Estimated by a model fitted to DFT

- LuS (100) grown on Li3N (10-10): ML-predicted r2SCAN+rVV10 (remark: this method failed a lab check: work of separation) work of separation 1.37 J/m²
- Cs2PtCl6 (111) grown on Rb2PtS2 (011): ML-predicted r2SCAN+rVV10 work of separation 0.49 J/m²
- Pm-3m TmTl(100) on Fm-3m CaF2(110): ML-predicted r2SCAN+rVV10 (remark: this method failed a lab check: work of separation) work of separation 1.24 J/m²
- NbAs2 (20-1) grown on NbRh3 (100): ML-predicted r2SCAN+rVV10 work of separation 3.58 J/m²
- Pt (111) grown on HfIr3 (100): ML-predicted r2SCAN+rVV10 work of separation 5.62 J/m²
- V3B4 (001) grown on cubic CdS (110): ML-predicted r2SCAN+rVV10 (remark: this method failed a lab check: work of separation) work of separation 2.04 J/m²
- NbPd3 (112) grown on hexagonal La (0001): ML-predicted r2SCAN+rVV10 work of separation 3.03 J/m²
- Pm-3m SmRh(111) on F-43m TiPtGe(100): ML-predicted r2SCAN+rVV10 (remark: this method failed a lab check: work of separation) work of separation 3.34 J/m²
- LaMg3 (110) grown on HfN (100): ML-predicted r2SCAN+rVV10 work of separation 1.79 J/m²
- P42/mnm TaO2(100) on P63/mmc Ru(0001): ML-predicted r2SCAN+rVV10 work of separation 2.06 J/m²
- AgAlSe2 (103) grown on CaSO4 (001): ML-predicted r2SCAN+rVV10 work of separation 0.49 J/m²
- Y(0001) on TiO2-ended BaTiO3(001) (cubic perovskite structure): ML-predicted r2SCAN+rVV10 (remark: this method failed a lab check: a work of adhesion's change between two substrates) work of separation 3.05 J/m²